Surrogate-model predictions

formula & method & remark & work of separation W_sep [J m-2] \\
\hline
Ca(111) on PtSi(011) (MnP structure) & ML-predicted r²SCAN+rVV10 & this method has passed no lab check, and failed one on pairs that react & 2.64 \\